Surrogate-model predictions

At the ML-estimated HSE06 level, C migration by the interstitial mechanism in Ge (space group Fd-3m) (diamond-cubic, charge +2) shows a hopping barrier for long-range diffusion of 0.73 eV.
At the ML-predicted HSE06 level, the Nb-on-Zn substitution in the first coordination shell of F at a site normally held by Te in ZnTe (space group F-43m) (remark: shallow levels aren't counted) shows a (0/-1) level measured from the valence band maximum of 1.68 eV.
At the surrogate HSE06 level, an extra Na atom between lattice sites paired with a single Be interstitial at nearest-neighbour distance in alpha-quartz SiO2 (space group P3221) (remark: shallow levels aren't counted) shows a +1/-1 level relative to the VBM of 6.78 eV.
According to ML-HSE06, the 1NN complex of interstitial Fe with the B-on-Hf substitution in zircon-type HfSiO4 has a fixed-charge binding energy for B_Hf(-1) + Fe_i(+2) → B_Hf–Fe_i(+1) of 3.17 eV.
At the ML-predicted HSE06 level, substitutional Ag on the Zr site with N at an interstitial site as its nearest neighbour in monoclinic ZrO2 (space group P21/c) shows a binding energy with the Fermi level at the conduction band's bottom of -0.84 eV.
At the ML-predicted r2SCAN level, Ca_C bound to a nearest-neighbour C vacancy in rock-salt TiC shows a long-range migration barrier of 4.5 eV.
According to ML-predicted HSE06, the -1 state of the interstitial N atom in Cu2O (space group Pn-3m) (cuprite) has a migration energy of 1.19 eV.
At the ML-estimated HSE06 level, a complex of substitutional Ge on the Si sublattice and interstitial Cu in 3C-SiC (space group F-43m) shows a binding energy of the pair in charge state +1 of 0.08 eV.
At the ML-HSE06 level, the nearest-neighbour pair of Ta on the W sublattice and the Nb-on-W substitution in 2H-WSe2 (space group P63/mmc) shows a binding energy with pair and constituents neutral of -0.2 eV.
According to ML-estimated HSE06, the W-on-Hf substitution next to an interstitial Cr atom in polar orthorhombic HfO2 has a fixed-charge binding energy (q = +1) of 0.71 eV.
According to estimated HSE06, Cu on Ca's site next to Mg on Ca's site in cubic CaF2 has a pair binding energy (Cu_Ca(-1) + Mg_Ca(0) → Cu_Ca–Mg_Ca(-1)) of 0.27 eV.
According to ML-predicted r2SCAN, Nb_Zn–V_Zn pair with charge +1 in ZnO (wurtzite) has a migration barrier of 1.78 eV.